Pd$_{3}$Ag (space group I4/mmm, tetragonal)
functional: ML-r²SCAN
remark: without LO-TO splitting
top optical phonon: 214 cm⁻¹

HfMg$_{6}$Si$_{3}$TeO$_{16}$ (space group P6$_{3}$mc, hexagonal)
functional: ML-r2SCAN+D4
remark: without LO-TO splitting
top optical phonon: 1057 cm⁻¹

Ba$_{7}$CaPd$_{2}$O$_{12}$ (space group R32, rhombohedral)
functional: ML-r²SCAN
remark: without LO-TO splitting
top optical phonon: 535 cm⁻¹

MgMnTi$_{2}$O$_{6}$ (space group R$\bar{3}$, rhombohedral)
functional: ML-r2SCAN+U
remark: without LO-TO splitting
top optical phonon: 690 cm⁻¹

Ba6Te3Se2S (space group C2/m)
functional: ML-r2SCAN+rVV10
remark: without LO-TO splitting
top optical phonon: 164 cm⁻¹

Ti$_{4}$SiSn$_{2}$C (space group R$\bar{3}$m, rhombohedral)
functional: ML-r²SCAN
remark: without LO-TO splitting
top optical phonon: 577 cm⁻¹

ScInS$_{2}$ (space group P2$_{1}$/m, monoclinic)
functional: ML-r2SCAN+rVV10
remark: without LO-TO splitting
top optical phonon: 348 cm⁻¹

thallium thorium iodide Tl2ThI6 (space group C2/c)
functional: ML-r2SCAN+rVV10
remark: without LO-TO splitting
top optical phonon: 149 cm⁻¹

indium titanate (In$_{2}$TiO$_{5}$) (space group C2/c, monoclinic)
functional: ML-r²SCAN
remark: without LO-TO splitting
top optical phonon: 750 cm⁻¹

La$_{4}$Mn$_{3}$O$_{12}$ (space group P2$_{1}$/c, monoclinic)
functional: ML-r²SCAN
remark: without LO-TO splitting
top optical phonon: 711 cm⁻¹

Rb$_{4}$LiNb$_{5}$O$_{15}$ (space group Pm, monoclinic)
functional: ML-r2SCANh
remark: without LO-TO splitting
top optical phonon: 914 cm⁻¹

Ba$_{3}$CO$_{5}$ (space group P4/ncc, tetragonal)
functional: ML-r2SCAN0
remark: without LO-TO splitting
top optical phonon: 1403 cm⁻¹

BaOs$_{2}$O$_{3}$(PO$_{4}$)(P$_{2}$O$_{7}$) (space group Cc, monoclinic)
functional: ML-r2SCAN+U
remark: without LO-TO splitting
top optical phonon: 1182 cm⁻¹

ZrTaS (space group P4/nmm, tetragonal)
functional: ML-r²SCAN
remark: without LO-TO splitting
top optical phonon: 301 cm⁻¹

TaIn$_{7}$Ag$_{10}$Se$_{4}$S$_{14}$ (space group Pna2$_{1}$, orthorhombic)
functional: ML-r²SCAN
remark: without LO-TO splitting
top optical phonon: 365 cm⁻¹

YAl$_{3}$Bi$_{12}$O$_{24}$ (space group C2/c, monoclinic)
functional: ML-r2SCANh
remark: without LO-TO splitting
top optical phonon: 794 cm⁻¹

Sn$_{2}$NbCu$_{3}$As$_{4}$ (space group P$\bar{4}$2m, tetragonal)
functional: ML-HSEsol
remark: without LO-TO splitting
top optical phonon: 275 cm⁻¹

Nb$_{14}$S$_{5}$ (space group Pnma, orthorhombic)
functional: ML-r²SCAN
remark: without LO-TO splitting
top optical phonon: 398 cm⁻¹

Mn$_{3}$FeP$_{2}$ (space group Amm2, orthorhombic)
functional: ML-r²SCAN
remark: without LO-TO splitting
top optical phonon: 411 cm⁻¹

La$_{3}$MnGa$_{5}$O$_{14}$ (space group P321, trigonal)
functional: ML-r2SCAN+U
remark: without LO-TO splitting
top optical phonon: 774 cm⁻¹

LaAsO4 (space group Cmc21)
functional: ML-r²SCAN
remark: without LO-TO splitting
top optical phonon: 839 cm⁻¹

Cs3MgF5 (space group I4/mcm)
functional: ML-r²SCAN
remark: without LO-TO splitting
top optical phonon: 567 cm⁻¹

usovite-type Ba$_{2}$CaCuCr$_{2}$F$_{14}$
functional: ML-r2SCAN+U
remark: without LO-TO splitting
top optical phonon: 600 cm⁻¹

CrReF$_{7}$ (space group C222$_{1}$, orthorhombic)
functional: ML-r2SCAN+U
remark: without LO-TO splitting
top optical phonon: 725 cm⁻¹

BaAuF$_{4}$ (space group I4/mcm, tetragonal)
functional: ML-r²SCAN
remark: without LO-TO splitting
top optical phonon: 470 cm⁻¹

MgMoF5 (space group C2/c)
functional: ML-r2SCAN+U
remark: without LO-TO splitting
top optical phonon: 634 cm⁻¹

rubidium metatitanate (Rb$_{2}$TiO$_{3}$) (space group Cmce, orthorhombic)
functional: ML-r2SCAN+U
remark: without LO-TO splitting
top optical phonon: 858 cm⁻¹

Y$_{3}$Mg$_{2}$CrS$_{8}$ (space group R$\bar{3}$m, rhombohedral)
functional: ML-r²SCAN
remark: without LO-TO splitting
top optical phonon: 354 cm⁻¹

Ba3Sn4P6 (space group P21/m)
functional: ML-r²SCAN
remark: without LO-TO splitting
top optical phonon: 344 cm⁻¹

ScIrSbO$_{6}$ (space group P4$_{2}$nm, tetragonal)
functional: ML-r²SCAN
remark: without LO-TO splitting
top optical phonon: 771 cm⁻¹

TiSb$_{3}$O$_{6}$ (space group R$\bar{3}$, rhombohedral)
functional: ML-r2SCAN+U
remark: without LO-TO splitting
top optical phonon: 724 cm⁻¹

Sr$_{2}$LaCoO$_{5}$ (space group P4/nmm, tetragonal)
functional: ML-r2SCAN+U
remark: without LO-TO splitting
top optical phonon: 670 cm⁻¹